Approximate values: calculated results with some random noise added.

Entry for Sb2Te3 on WSSe: approximate r2SCAN+rVV10 with HSE06 band edges conduction band offset (Sb2Te3 relative to WSSe) = -1.5 eV.
As for a vertical Bi2Te2Se/WSi2N4 heterostructure of monolayers, the conduction band offset (Bi2Te2Se relative to WSi2N4) with approximate r2SCAN+rVV10 with HSE06 band edges comes out at about -1.81 eV.
For the conduction band offset (MoSTe relative to GaS) of a vertical MoSTe/gallium(II) sulfide heterostructure of monolayers, approximate r2SCAN+rVV10 with HSE06 band edges yields 0.11 eV.
System: MoSe2 on phosphorene; functional: approximate r2SCAN+rVV10 with HSE06 band edges; conduction band offset (MoSe2 relative to phosphorene): -0.16 eV.
In the case of SnS on MoSe2, the conduction band offset (SnS relative to MoSe2) from approximate r2SCAN+rVV10 with HSE06 band edges is about 0.58 eV.
For a vertical tungsten diselenide/ZrSeS heterostructure of monolayers, the conduction band offset (WSe2 relative to ZrSeS) expected from approximate r2SCAN+rVV10 with HSE06 band edges is about 1.8 eV.
The predicted conduction band offset (GeI2 relative to BiClTe) for a vertical germanium diiodide/BiClTe heterostructure of monolayers, using approximate r2SCAN+rVV10 with HSE06 band edges, is 0.72 eV.
Checked the approximate r2SCAN+rVV10 with HSE06 band edges conduction band offset (In2Se3-tet relative to MoSi2N4) for a vertical In2Se3-tet/MoSi2N4 heterostructure of monolayers and got -0.4 eV.
Note that the approximate r2SCAN+rVV10 with HSE06 band edges conduction band offset (WSeS relative to ZrSe3) for WSeS on ZrSe3 is about 0.54 eV.
In the approximate r2SCAN+rVV10 with HSE06 band edges description of a vertical zirconium disulfide/ZrSSe heterostructure of monolayers, the conduction band offset (ZrS2 relative to ZrSSe) is 0.29 eV.
The approximate r2SCAN+rVV10 with HSE06 band edges result for the conduction band offset (PbI2 relative to HfNCl) of PbI2 on HfNCl is 0.1 eV.
The approximate r2SCAN+rVV10 with HSE06 band edges value of the conduction band offset (Mo0.25W0.75Te2 relative to ZrS2) for Mo0.25W0.75Te2 on ZrS2 (remark: unreliable, as it has next to no gap) is 1.0 eV.
The conduction band offset (BN relative to SnS2) obtained with approximate r2SCAN+rVV10 with HSE06 band edges for a vertical boron nitride/tin disulfide heterostructure of monolayers is 3.9 eV.
System: a vertical bismuth oxyiodide/gallium germanium telluride heterostructure of monolayers; functional: approximate r2SCAN+rVV10 with HSE06 band edges; conduction band offset (BiOI relative to GaGeTe): about -1.27 eV.
The conduction band offset (WTe2 relative to PdSe2) obtained with approximate r2SCAN+rVV10 with HSE06 band edges for WTe2 on PdSe2 is about 0.05 eV.
Using approximate r2SCAN+rVV10 with HSE06 band edges, we find that the conduction band offset (CdCl2 relative to HfS2) for a vertical cadmium chloride/hafnium disulfide heterostructure of monolayers is about 1.42 eV.
With the approximate r2SCAN+rVV10 with HSE06 band edges functional, the conduction band offset (LaOBr relative to SnS) for a vertical lanthanum oxybromide/tin monosulfide heterostructure of monolayers works out to 0.43 eV.
The entry for a vertical WSi2N4/hafnium diselenide heterostructure of monolayers records the approximate r2SCAN+rVV10 with HSE06 band edges conduction band offset (WSi2N4 relative to HfSe2) as about 2.15 eV.
